A fitted model's guesses for real and hypothetical materials:

Formula & Symmetry & Functional & Result \\
\hline
In8Ga4IrPt3 & Pmc2_1, No. 26 & ML-r2SCAN+rVV10 & Young's modulus of elasticity 102 GPa \\
La18Hf3Al6Cu2Pd & P422, No. 89 & ML-r2SCAN & Debye temp. 195 K \\